Task: estimate the ML-r²SCAN + spin-orbit coupling result for Na2TeBr6 [P-31m].
Answer: r²SCAN energy gap with spin-orbit interaction 2.2 eV